Machine-learning estimates for known or invented materials (not first-principles results):

ML-r2SCAN run on a-Al₀.₆₇Ba₀.₁₈Si₀.₁Ca₀.₀₅O₀.₆₂N₀.₅₅ (remark: a learned potential made the glass) finished: zero-frequency dielectric constant = 11.0
ML-r2SCAN+rVV10 with HSE06 band edges run on Pd(001)/γ-LiAlO2-type LiAlO₂(100) finished: E_c − E_F at the interface = 2.80 eV